Machine-learning estimates, not calculations

Q: What does estimated r2SCAN+rVV10 give for P-3m1 Ti2O(01-11) on P42/mmc PtS(101) (remark: this method failed a lab check: work of separation)?
A: The ideal work of separation (W_sep) is 3.07 J/m^2.